ML-r2SCAN with hybrid band edges predicts that Hf0.9Sc0.1O1.95 on an InGaSb2 substrate (remark: a learned potential made the glass; this method failed a lab check) has a CBO (Hf0.9Sc0.1O1.95 minus InGaSb2) of 2.97 eV.

ML-r2SCAN with hybrid band edges predicts that amorphous Zr0.8Y0.2O1.16N0.5 on monolayer WS2 (remark: a learned potential made the glass; this method failed a lab check) has a CBO (Zr0.8Y0.2O1.16N0.5 minus WS2) of 1.65 eV.

ML-r2SCAN with hybrid band edges predicts that Ti0.6Zr0.4Te2 on a GaN substrate (remark: a learned potential made the glass; this method failed a lab check) has a CBO (Ti0.6Zr0.4Te2 minus GaN) of 0.86 eV.

ML-r2SCAN with hybrid band edges predicts that Ta0.7La0.3O2.2 on a GaN substrate (remark: a learned potential made the glass; this method failed a lab check) has a CBO (Ta0.7La0.3O2.2 minus GaN) of 1.59 eV.

ML-r2SCAN with hybrid band edges gives AlSmO3 on a 4H-SiC substrate (remark: a learned potential made the glass; this method failed a lab check; 4f levels left out) a CBO (AlSmO3 minus 4H-SiC) of 0.65 eV.

ML-r2SCAN with hybrid band edges predicts that amorphous La0.9Nd0.1O1.5 on 4H-SiC (remark: a learned potential made the glass; this method failed a lab check; 4f levels left out) has a CBO (La0.9Nd0.1O1.5 minus 4H-SiC) of 0.01 eV.

ML-r2SCAN with hybrid band edges gives In0.5Y0.5O1.09N0.27 on a 1L WS2 substrate (remark: a learned potential made the glass; this method failed a lab check) a CBO (In0.5Y0.5O1.09N0.27 minus WS2) of 0.76 eV.

ML-r2SCAN with hybrid band edges gives ScO1.29N0.14 on a Si3Ge substrate (remark: a learned potential made the glass; this method failed a lab check) a CBO (Sc1O1.29N0.14 minus Si3Ge) of 1.69 eV.

ML-r2SCAN with hybrid band edges gives amorphous Zr0.6Si0.4O1.71P0.19 on 4H-SiC (remark: a learned potential made the glass; this method failed a lab check) a CBO (Zr0.6Si0.4O1.71P0.19 minus 4H-SiC) of 1.29 eV.

ML-r2SCAN with hybrid band edges gives Zr0.9Si0.1O2 on a GaP substrate (remark: a learned potential made the glass; this method failed a lab check) a CBO (Zr0.9Si0.1O2 minus GaP) of 1.10 eV.

ML-r2SCAN with hybrid band edges gives Er0.6Tb0.4O1.5 on a Si substrate (remark: a learned potential made the glass; this method failed a lab check; 4f levels left out) a CBO (Er0.6Tb0.4O1.5 minus Si) of 1.54 eV.

ML-r2SCAN with hybrid band edges gives In0.8B0.2O0.33P0.78 on a GaN substrate (remark: a learned potential made the glass; this method failed a lab check) a CBO (In0.8B0.2O0.33P0.78 minus GaN) of 0.09 eV.

ML-r2SCAN with hybrid band edges gives Sc0.5Mg0.5O0.91N0.23 on a 1L WSe2 substrate (remark: a learned potential made the glass; this method failed a lab check) a CBO (Sc0.5Mg0.5O0.91N0.23 minus WSe2) of 2.29 eV.

ML-r2SCAN with hybrid band edges predicts that Zr0.9Sc0.1O1.95 on a 4H-SiC substrate (remark: a learned potential made the glass; this method failed a lab check) has a CBO (Zr0.9Sc0.1O1.95 minus 4H-SiC) of 0.32 eV.

ML-r2SCAN with hybrid band edges predicts that As0.8Ga0.2O2.3 on a GaN substrate (remark: a learned potential made the glass; this method failed a lab check) has a CBO (As0.8Ga0.2O2.3 minus GaN) of 1.28 eV.

ML-r2SCAN with hybrid band edges gives V0.6La0.4O2.1 on a Ga2AsP substrate (remark: a learned potential made the glass; this method failed a lab check) a CBO (V0.6La0.4O2.1 minus Ga2AsP) of 0.68 eV.

ML-r2SCAN with hybrid band edges predicts that amorphous Sr0.6Sc0.4O1.2 on GaN (remark: a learned potential made the glass; this method failed a lab check) has a CBO (Sr0.6Sc0.4O1.2 minus GaN) of 1.55 eV.

ML-r2SCAN with hybrid band edges gives amorphous MgSiO3 on GaN (remark: a learned potential made the glass; this method failed a lab check) a CBO (MgSiO3 minus GaN) of 3.03 eV.

ML-r2SCAN with hybrid band edges gives B0.9Y0.1S0.91N0.39 on a GaN substrate (remark: a learned potential made the glass; this method failed a lab check) a CBO (B0.9Y0.1S0.91N0.39 minus GaN) of 2.47 eV.

ML-r2SCAN with hybrid band edges predicts that BTbO3 on a Si substrate (remark: a learned potential made the glass; this method failed a lab check; 4f levels left out) has a CBO (BTbO3 minus Si) of 2.28 eV.

ML-r2SCAN with hybrid band edges predicts that Si0.7Tm0.3O1.85 on a GaN substrate (remark: a learned potential made the glass; this method failed a lab check; 4f levels left out) has a CBO (Si0.7Tm0.3O1.85 minus GaN) of 3.31 eV.

ML-r2SCAN with hybrid band edges predicts that amorphous Zr0.6Si0.4O2 on 3C-SiC (remark: a learned potential made the glass; this method failed a lab check) has a CBO (Zr0.6Si0.4O2 minus 3C-SiC) of 2.41 eV.

ML-r2SCAN with hybrid band edges gives Sc0.8Ga0.2O1.5 on a 1L MoTe2 substrate (remark: a learned potential made the glass; this method failed a lab check) a CBO (Sc0.8Ga0.2O1.5 minus MoTe2) of 2.02 eV.

ML-r2SCAN with hybrid band edges predicts that Si0.8Ta0.2O1.28N0.55 on an InAlAs2 substrate (remark: a learned potential made the glass; this method failed a lab check) has a CBO (Si0.8Ta0.2O1.28N0.55 minus InAlAs2) of 1.80 eV.